Surrogate-model predictions

According to ML-HSE06, I_O + V_O complex, q = +3 in SnO2 (rutile) has a migration barrier of 2.48 eV.
At the ML-estimated HSE06 level, the interstitial Zr atom carrying total charge +4 in fluorite CaF2 shows a migration barrier of 2.58 eV.
According to ML-estimated HSE06, interstitial Pd atoms, q = 0 in BeO (wurtzite) has a hopping barrier for long-range diffusion of 0.72 eV.
At the ML-r2SCAN level, F atom at an interstitial site carrying total charge +1 in Y2O3 [Ia-3] (bixbyite) shows a long-range migration barrier of 1.91 eV.
According to estimated r2SCAN, diffusing P interstitials, q = +3 in rutile TiO2 has a hopping barrier for long-range diffusion of 1.25 eV.
At the estimated r2SCAN level, mobile interstitial He [0] in ZnTe [F-43m] (zinc-blende) shows a migration barrier of 0.66 eV.
At the estimated r2SCAN level, mobile interstitial Co carrying total charge +1 in BN (zinc-blende) shows a kinetic barrier to long-range diffusion of 1.32 eV.
According to ML-predicted r2SCAN, Fe_Mg bound to a nearest-neighbour Mg vacancy in charge state -1 in MgO (rock-salt) has a migration barrier of 2.23 eV.
According to estimated HSE06, the P_Ga–V_Ga complex in the -1 charge state in GaSb [F-43m] (zinc-blende) has an energy barrier for diffusion (excluding formation) of 2.04 eV.
At the ML-predicted HSE06 level, Hf atom at an interstitial site carrying total charge +1 in CdTe (zinc-blende) shows a migration barrier of 1.22 eV.
At the ML-estimated r2SCAN level, Pd in interstitial configuration [0] in ZnS [F-43m] (zinc-blende) shows a migration barrier of 0.63 eV.
At the estimated r2SCAN level, Nb migration by the interstitial mechanism in SiC [F-43m] (3C, charge 0) shows a migration enthalpy of 1.9 eV.
At the ML-HSE06 level, C_int^+4 in AlN [P63mc] (wurtzite) shows a migration enthalpy of 2 eV.
At the ML-predicted HSE06 level, Te migration by the vacancy mechanism in Ge [Fd-3m] (diamond-cubic, on Ge's site, paired with a vacancy of Ge, charge +1) shows a diffusion barrier of 1.28 eV.
According to ML-r2SCAN, Lu hopping via vacancies in ZnSe [F-43m] (zinc-blende, on Zn's site, paired with a vacancy of Zn, charge -1) has a rate-limiting migration barrier of 1.58 eV.
According to surrogate r2SCAN, He in interstitial configuration [0] in ZrO2 [P42/nmc] (tetragonal) has a hopping barrier for long-range diffusion of 1.26 eV.
At the estimated HSE06 level, the 0 state of W_Al with a neighbouring V_Al in AlAs (zinc-blende) shows a migration barrier of 2.29 eV.
At the ML-predicted r2SCAN level, migration of interstitial carbon in Si2N2O [Cmc21] (orthorhombic, charge -2) shows a migration barrier of 2.11 eV.
According to ML-HSE06, N atom at an interstitial site in the +5 charge state in HfZrO4 [Pc] (ordered ferroelectric) has a diffusion barrier of 1.3 eV.
At the surrogate r2SCAN level, B substituting Ni and migrating via a Ni vacancy in NiSi2 (fluorite-type) shows a rate-limiting migration barrier of 2.69 eV.
At the surrogate r2SCAN level, W atom at an interstitial site in the +1 charge state in Ga2O3 [C2/m] (β-phase) shows a diffusion barrier of 0.94 eV.